Machine-learning estimates for known or invented materials.

When the CoAl(110)/Ti-terminated Ti3SiC2(0001) interface is calculated with ML-r2SCAN+rVV10 (remark: this method failed a lab check), the work of separation is 4.65 J/m².